Surrogate-model predictions

Task: estimate the ML-estimated r²SCAN+rVV10 result for rutile RuO2(101)/tetragonal NbAs(001).
Answer: work of separation 4.27 J/m²

Q: What does ML-estimated r²SCAN+rVV10 give for hexagonal Tm(0001)/L12 ScRh3(111)?
A: The work of separation is 3.98 J/m².

Task: estimate the ML-estimated r²SCAN+rVV10 result for trigonal TiSe2(0001)/hexagonal MoTe2(0001) (remark: this method failed a lab check: work of separation).
Answer: work of separation 0.4 J/m²

Task: estimate the ML-estimated r²SCAN+rVV10 result for hexagonal LiPd(10-10)/orthorhombic KCuO2(110) (remark: this method failed a lab check: work of separation).
Answer: work of separation 1.28 J/m²

Task: estimate the ML-estimated r²SCAN+rVV10 result for trigonal Ti2O(01-11)/hexagonal AuSn(10-10).
Answer: work of separation 2.24 J/m²

Q: What does ML-estimated r²SCAN+rVV10 give for monoclinic Al2O3(100)/orthorhombic Pb2OClF(010)?
A: The work of separation is 0.34 J/m².

Q: What does ML-estimated r²SCAN+rVV10 give for tetragonal Zr2Si(101)/orthorhombic Ta5B6(010)?
A: The work of separation is 4.16 J/m².

Q: What does ML-estimated r²SCAN+rVV10 give for cubic LiZn(110)/rhombohedral SrCN2(11-20) (remark: this method failed a lab check: work of separation)?
A: The work of separation is 1.05 J/m².

Q: What does ML-estimated r²SCAN+rVV10 give for the Ag(001)/WSi2(110) (molybdenum disilicide type) interface (remark: this method has passed no lab check, and failed one on pairs that react)?
A: The work of separation is 2.28 J/m².

Task: estimate the ML-estimated r²SCAN+rVV10 result for Cmcm CrB(021) on Cmcm TaB(001).
Answer: work of separation 5.41 J/m²

Q: What does ML-estimated r²SCAN+rVV10 give for hexagonal AlB2(0001)/fcc Au(100)?
A: The work of separation is 3.15 J/m².

Q: What does ML-estimated r²SCAN+rVV10 give for B2 ErMg(111)/hexagonal BeO(10-10) (remark: this method failed a lab check: work of separation)?
A: The work of separation is 1.61 J/m².

Task: estimate the ML-estimated r²SCAN+rVV10 result for ZrSi2-type HfGe2(010)/monoclinic TiS3(001) (remark: this method failed a lab check: work of separation).
Answer: work of separation 1.65 J/m²

Q: What does ML-estimated r²SCAN+rVV10 give for WC-type ZrTe(10-10)/wurtz-stannite Cu2ZnSiS4(010) (remark: this method failed a lab check: work of separation)?
A: The work of separation is 0.31 J/m².

Q: What does ML-estimated r²SCAN+rVV10 give for orthorhombic Cu3Ge(001)/hexagonal MoC(11-20)?
A: The work of separation is 3.24 J/m².

Task: estimate the ML-estimated r²SCAN+rVV10 result for Fm-3m Co(111) on R-3m KErTe2(0001) (remark: this method failed a lab check: work of separation).
Answer: work of separation 0.37 J/m²

Q: What does ML-estimated r²SCAN+rVV10 give for CsCl-type TbZn(111)/orthorhombic Cu2SnTe3(010)?
A: The work of separation is 2.47 J/m².

Q: What does ML-estimated r²SCAN+rVV10 give for orthorhombic TiSi(001)/tetragonal PdS(101) (remark: this method failed a lab check: work of separation)?
A: The work of separation is 2.18 J/m².

Q: What does ML-estimated r²SCAN+rVV10 give for P-3m1 CaMg2Sb2(0001) on P212121 BaSiO3(001)?
A: The work of separation is 0.83 J/m².

Task: estimate the ML-estimated r²SCAN+rVV10 result for Pm-3n V3Sn(110) on Pbam Pb3O4(100) (remark: this method failed a lab check: work of separation).
Answer: work of separation 4.67 J/m²

Task: estimate the ML-estimated r²SCAN+rVV10 result for L12 Ni3Si(111)/orthorhombic FeP2(001) (remark: this method failed a lab check: work of separation).
Answer: work of separation 3.34 J/m²

Q: What does ML-estimated r²SCAN+rVV10 give for cubic ThN(100)/cubic SrZrO3(100) (remark: this method failed a lab check: work of separation)?
A: The work of separation is 1.66 J/m².

Task: estimate the ML-estimated r²SCAN+rVV10 result for fluorite-type PrH2(110)/TaN(10-11) [P-62m].
Answer: work of separation 2.11 J/m²

Q: What does ML-estimated r²SCAN+rVV10 give for Pm-3m Pd3Sn(111) on Pm-3m Ti3AlN(111)?
A: The work of separation is 4.13 J/m².